Values estimated by a neural network for known or invented materials (not calculations).

ML-r²SCAN run on magnesium stannide (P-62c) finished: intrinsic resistivity at 300 K = 58 μΩ cm
ML-r²SCAN run on Y5Ge4 (Cmce) finished: intrinsic resistivity at 300 K = 100 μΩ cm
ML-r²SCAN run on VRh3B8 (P63/mmc) finished: intrinsic resistivity at 300 K = 14 μΩ cm
ML-GGA-PBEsol run on ScNbTc (P4/nmm) finished: intrinsic resistivity at 300 K = 29 μΩ cm
ML-GGA-PBEsol run on Mn3Ni5 (I4/mmm) finished: intrinsic resistivity at 300 K = 8 μΩ cm
ML-r²SCAN run on TaNbW2 (Fm-3m) finished: intrinsic resistivity at 300 K = 6 μΩ cm
ML-r²SCAN run on Nb6C5 (C2/m) finished: intrinsic resistivity at 300 K = 33 μΩ cm
ML-r²SCAN run on Mg5Zn2Ag6Sn3 (F-43m) finished: intrinsic resistivity at 300 K = 16 μΩ cm
ML-r²SCAN run on Zr2CuSn (F-43m) finished: intrinsic resistivity at 300 K = 79 μΩ cm
ML-GGA-PBEsol run on ZrNb2Pd9 (I4/mmm) finished: intrinsic resistivity at 300 K = 15 μΩ cm
ML-r²SCAN run on ZrV2C (Cmcm) finished: intrinsic resistivity at 300 K = 28 μΩ cm
ML-r²SCAN run on SmMgPd (P-62m) finished: intrinsic resistivity at 300 K = 62 μΩ cm